## BaCa2Pb4S7 in No. 12
ML-r²SCAN+rVV10 results
negative ratio of transverse to axial strain: 0.274

## Na2RbBiBr6 in No. 146
ML-r²SCAN+rVV10 results
CB1–CB2 separation: 0.22 eV